## BaAl2Te4 (I-4, tetragonal)
ML-r2SCAN shifted to the HSE06 gap with spin–orbit coupling results
index of refraction at 589 nm for light polarized perpendicular to the c-axis: 2.8

## C2/c Y2SiO5(10-1) on R-3c CaCO3(21-34)
ML-r2SCAN+rVV10 results
potential step due to the interface dipole: 0.4 eV

## MoCoC (Pmma, orthorhombic)
ML-r2SCAN results
RMS Fermi velocity: 2.5 ×10⁵ m/s

## Zr2PdIn8 (P4/mmm, tetragonal)
ML-r2SCAN results
first (lowest) plasmon energy: 13 eV

## Cu2AlPt (I-4m2, tetragonal)
ML-r2SCAN results
interband part of Im ε(ω) at a photon energy of 0.75 eV: 33

## GeSi2Se6 (P21/c)
ML-r2SCAN with spin–orbit coupling results
valence-band spin splitting: 0.0 meV

## Au2O2S (I4/mmm, tetragonal)
ML-r2SCAN results
predicted logarithmic volume derivative of the minimum direct bandgap: -1.4 eV

## MgAg5Al4 (P4/mmm)
ML-r2SCAN results
largest principal plasma frequency: 7.1 eV